These notes report only estimates from a machine-learned model of what the named methods would give, not calculations or measurements. Some random noise has been added.

ML-estimated r2SCAN predicts the best-site segregation energy for substitutional P on the Si site at the ScRh3/Si(110) interface (remark: an idealized interface) to be -1.19 eV.
The predicted neutral-pair binding energy for a single Cd atom replacing Zr as a nearest neighbour of the Ti_Zr substitutional defect in ZrSiO4 (I41/amd), using ML-estimated HSE06, is 1.3 eV.
Applied to rhombohedral LaAlO3 containing the Cd-on-Al substitution and one Y atom in place of a host Al atom as nearest neighbours (remark: all defects neutral), ML-estimated HSE06 gives the binding energy as 0.4 eV.
For the relaxed separation energy per unit area of V(110) on PbF2(111) (fluorite structure) with Al at an areal density of 4.4 nm^-2 trapped beneath the film (remark: this method failed a lab check: a work of adhesion's change between two substrates), ML-estimated r2SCAN+rVV10 yields about 1.7 J/m2.
What does ML-estimated r2SCAN give for the segregation energy (final minus initial energy as the dopant leaves the semiconductor interior for the best interface site) of the B interstitial at the Si(001) face beneath a layer of amorphous Al2Mg2O5 (remark: an idealized interface; a learned potential made the glass)? about -1.69 eV.
Turning to a substitutional Be atom at the junction of NbSi2 and SiGe(001) (remark: an idealized interface), the ML-estimated r2SCAN bulk-to-interface segregation energy amounts to -1.3 eV.
Our ML-estimated r2SCAN estimate of the segregation energy (minimum dopant energy over interface sites minus its energy within the semiconductor) for HfGa3 on Si(110) with interstitial S at the interface (remark: an idealized interface) is -2.88 eV.
For the interface segregation energy (lowest-energy interface site minus semiconductor bulk site) of an interface between Ca and Ge(001) containing an extra Ta atom between lattice sites (remark: an idealized interface), ML-estimated r2SCAN yields about -3.2 eV.
System: a single Na interstitial sitting between the PtSi film and the SiGe(110) surface (remark: an idealized interface); functional: ML-estimated r2SCAN; segregation energy (dopant energy at the best interface site minus that inside the semiconductor): -1.55 eV.
Here the defect-pair binding energy (all species neutral, positive for attraction) for ZnTe (F-43m) with Ni at a site normally held by Zn sitting right next to Bi substituting for Zn is given by ML-estimated HSE06 as about 1.2 eV.
The ML-estimated HSE06 data give the overall cluster binding energy (all species neutral, positive when more stable than the fully separated parts) for a vacancy whose nearest neighbours include two Bi and two As in Ge (Fd-3m) as about 6.48 eV.
In this work, the binding energy (energy released when two neutral defects form a neutral pair) for silicon with Ta occupying one Si site sitting right next to an interstitial Mn atom at the ML-estimated HSE06 level is 2.3 eV.
Evaluating the relaxed film-substrate work of separation for the NiAl(110)/TiC(110) (rock salt structure) boundary decorated with 3/4 ML of S (remark: not checked against measurements) with ML-estimated r2SCAN gives 1.32 J/m².
